Surrogate-model predictions

P21/m Nb2Se3(10-1) on Pnma ZrPtGe(001) was studied in surrogate r2SCAN+rVV10, where its work of separation equals 1.13 J/m². a film of HoTl(111) [Pm$\bar{3}$m] on tungsten monoboride (001) [I4$_{1}$/amd] was studied in surrogate r2SCAN+rVV10, where its work of separation equals 2.75 J/m². a film of Ba$_{2}$Nb$_{5}$O$_{9}$(001) [P4/mmm] on ruthenium aluminide (110) [Pm$\bar{3}$m] was studied in surrogate r2SCAN+rVV10, where its work of separation equals 2.17 J/m². I-43m Ca4Al6O13(100) on P4/nmm LaOF(001) was studied in surrogate r2SCAN+rVV10, where its work of separation equals 0.81 J/m². Pmmn CuTe(001) on P63mc ZnO(10-10) was studied in surrogate r2SCAN+rVV10 (remark: this method failed a lab check: work of separation), where its work of separation equals 0.42 J/m². Within surrogate r2SCAN+rVV10, Pm-3m NiAl(110) on Cmc21 SrBi2Ta2O9(100) (remark: this method failed a lab check: work of separation) is found to have a work of separation of 1.86 J/m². a film of cobalt distannide (110) [I4/mcm] on molybdenum(110) [Im$\bar{3}$m] was studied in surrogate r2SCAN+rVV10, where its work of separation equals 3.39 J/m². Within surrogate r2SCAN+rVV10, F-43m YNiSb(110) on I4/mmm Ba2PbO4(110) is found to have a work of separation of 2.34 J/m². Pm-3m LaAlO3(110) on P-3m1 BaMg2As2(0001) was studied in surrogate r2SCAN+rVV10, where its work of separation equals 1.18 J/m². Fm-3m Au(100) on I41md TaP(001) was studied in surrogate r2SCAN+rVV10, where its work of separation equals 3.84 J/m². a film of KHgF$_{3}$(100) [Pm$\bar{3}$m] on Ca$_{4}$As$_{2}$O(001) [I4/mmm] was studied in surrogate r2SCAN+rVV10, where its work of separation equals 2.76 J/m². a film of Ta$_{3}$I$_{7}$(001) [Cmce] on RbLaO$_{2}$(10$\bar{1}$4) [R$\bar{3}$m] was studied in surrogate r2SCAN+rVV10, where its work of separation equals 0.3 J/m². a film of lanthanum scandate (001) [Pnma] on lanthanum rhodate (001) [Pnma] was studied in surrogate r2SCAN+rVV10, where its work of separation equals 3.34 J/m². cerium(111) on top of spinel-structured zinc gallate (001) was studied in surrogate r2SCAN+rVV10 (remark: this method failed a lab check: a work of adhesion's change between two substrates), where its work of separation equals 2.05 J/m². a film of nickel antimonide (10$\bar{1}$1) [P6$_{3}$/mmc] on ScPt(110) [Pm$\bar{3}$m] was studied in surrogate r2SCAN+rVV10, where its work of separation equals 2.37 J/m². Within surrogate r2SCAN+rVV10, a film of Ti$_{3}$AlN(110) [Pm$\bar{3}$m] on SrPd$_{5}$(10$\bar{1}$0) [P6/mmm] is found to have a work of separation of 5.5 J/m².